These calculated values have been blurred a little, so none is exact

Q: What does approximate HSE06 hybrid DFT give for Te on a lattice site paired with Bi on a lattice site (Te_Si–Bi_Si) in c-Si?
A: The binding energy (positive if they attract) (Bi_Si(+1) + Te_Si(0) → Bi_Si–Te_Si(+1)) is 0.57 eV.

Task: estimate the approximate HSE06 hybrid DFT result for a substitutional N impurity at the O site paired with a substitutional Mg impurity at the Al site (N_O–Mg_Al) in alpha-Al2O3 in R-3c (remark: Mg_Al–N_O(+4) can rearrange into a lower defect; Mg_Al–N_O(+4) may not be converged).
Answer: transition level above valence band (+4/+3) 0.3 eV

Task: estimate the approximate HSE06 hybrid DFT result for a vacancy of C next to a vacancy of C in 4H-SiC in P63mc.
Answer: binding energy (positive if they attract) (v_C(0) + v_C(+1) → v_C–v_C(+1)) 1.72 eV

Q: What does approximate HSE06 hybrid DFT give for a H interstitial paired with a substitutional S impurity at the O site (H_i–S_O) in monoclinic HfO2 in P21/c (remark: a level of S_O–H_i may be missing)?
A: The binding energy (positive if they attract) (S_O(+2) + H_i(+1) → S_O–H_i(+3)) is -0.1 eV.

Task: estimate the approximate HSE06 hybrid DFT result for a substitutional W impurity at the Hf site paired with a substitutional Ga impurity at the Hf site (W_Hf–Ga_Hf) in ordered Hf0.5Zr0.5O2 in Pc (alloy with ordered site occupancy) (remark: a level of Ga_Hf–W_Hf may be missing).
Answer: binding energy (positive if they attract) (Ga_Hf(-1) + W_Hf(-1) → Ga_Hf–W_Hf(-2)) -0.07 eV

Task: estimate the approximate HSE06 hybrid DFT result for a substitutional Ti impurity at the Al site paired with a substitutional Ga impurity at the Al site (Ti_Al–Ga_Al) in wurtzite AlN.
Answer: binding energy (positive if they attract) (Ga_Al(0) + Ti_Al(0) → Ga_Al–Ti_Al(0)) -0.24 eV

Q: What does approximate HSE06 hybrid DFT give for interstitial Ga paired with a substitutional Mn impurity at the Ga site (Ga_i–Mn_Ga) in wurtzite GaN in P63mc (remark: Mn_Ga–Ga_i(+2) has rearranged away from the named sites; Mn_Ga–Ga_i(+1) has rearranged away from the named sites)?
A: The transition level above valence band (+2/+1) is 3.03 eV.

Task: estimate the approximate HSE06 hybrid DFT result for a substitutional Y impurity at the Zr site paired with a substitutional F impurity at the O site (Y_Zr–F_O) in zircon-type ZrSiO4.
Answer: binding energy (positive if they attract) (Fermi level at mid-gap) 0.58 eV

Task: estimate the approximate HSE06 hybrid DFT result for a substitutional Ti impurity at the Ga site paired with a substitutional Cl impurity at the O site (Ti_Ga–Cl_O) in beta-Ga2O3.
Answer: transition level above valence band (+2/+1) 2.81 eV

Q: What does approximate HSE06 hybrid DFT give for a substitutional N impurity at the O site paired with a substitutional Cu impurity at the Zn site (N_O–Cu_Zn) in wurtzite ZnO?
A: The transition level above valence band (+2/0) is 0.68 eV.

Task: estimate the approximate HSE06 hybrid DFT result for a F interstitial paired with a substitutional C impurity at the O site (F_i–C_O) in quartz (SiO2) in P3221 (remark: C_O–F_i(+3) can rearrange into a lower defect; C_O–F_i(+3) may not be converged; C_O–F_i can rearrange into a lower defect; the host may rearrange around C_O–F_i(+3); F_i(+1) can rearrange into a lower defect; F_i can rearrange into a lower defect).
Answer: binding energy (positive if they attract) (Fermi level at the valence band's top) 4.43 eV

Q: What does approximate r2SCAN meta-GGA give for diffusion of the N_O-V_O complex in Y2O3 in Ia-3 (bixbyite, q=-1) (remark: At the highest saddle the closed shell isn't the lowest electronic state)?
A: The migration barrier (in all three dimensions) is 2.25 eV.

Task: estimate the approximate HSE06 hybrid DFT result for a substitutional Y impurity at the Hf site paired with a substitutional B impurity at the Si site (Y_Hf–B_Si) in hafnon (HfSiO4).
Answer: binding energy (positive if they attract) (B_Si(-1) + Y_Hf(-1) → B_Si–Y_Hf(-2)) -0.12 eV

Task: estimate the approximate HSE06 hybrid DFT result for a substitutional N impurity at the O site paired with a substitutional Ge impurity at the Zr site (N_O–Ge_Zr) in monoclinic ZrO2.
Answer: transition level above valence band (-1/-3) 4.03 eV

Task: estimate the approximate HSE06 hybrid DFT result for a Zn-on-Ga antisite paired with a substitutional W impurity at the In site (Zn_Ga–W_In) in InGaZnO4 in P2/m (alloy with ordered site occupancy).
Answer: binding energy (positive if they attract) (Fermi level at the conduction band's bottom) 0.52 eV

Q: What does approximate HSE06 hybrid DFT give for a B vacancy paired with a substitutional Be impurity at the B site (V_B–Be_B) in h-BN (remark: Be_B–v_B can rearrange into a lower defect)?
A: The transition level above valence band (-1/-2) is 3.39 eV.

Q: What does approximate HSE06 hybrid DFT give for a substitutional Ta impurity at the W site paired with a substitutional C impurity at the S site (Ta_W–C_S) in 2H-WS2?
A: The binding energy (positive if they attract) (Fermi level at the conduction band's bottom) is -0.75 eV.

Q: What does approximate HSE06 hybrid DFT give for a substitutional P impurity at the Si site paired with a substitutional O impurity at the N site (P_Si–O_N) in beta-Si3N4 (remark: some electrons of O_N–P_Si(-4) may be the host's own; O_N–P_Si(-4) may not be converged; the host may rearrange around O_N(-1); some electrons of P_Si(-3) may be the host's own)?
A: The binding energy (positive if they attract) (O_N(-1) + P_Si(-3) → O_N–P_Si(-4)) is 1.14 eV.

Q: What does approximate HSE06 hybrid DFT give for a substitutional Al impurity at the In site paired with a substitutional Al impurity at the In site (Al_In–Al_In) in bixbyite In2O3?
A: The binding energy (positive if they attract) (Al_In(0) + Al_In(+1) → Al_In–Al_In(+1)) is -0.13 eV.